Machine-learning estimates, not calculations

Within ML-estimated HSE06, a defect pair of a N vacancy and the Be interstitial (V$_{N}$–Be$_{i}$) in β-Si$_{3}$N$_{4}$ is found to have an E$_{b}$ (positive if bound) for V$_{N}$[-1] + Be$_{i}$[+2] → (V$_{N}$-Be$_{i}$)[+1] of 3.72 eV.
A defect pair of B replacing Ti and F replacing O (B$_{Ti}$–F$_{O}$) in anatase (TiO$_{2}$) was studied in ML-HSE06, where its E$_{b}$ (positive if bound) for B$_{Ti}$[-1] + F$_{O}$[+1] → (B$_{Ti}$-F$_{O}$)[0] equals 0.43 eV.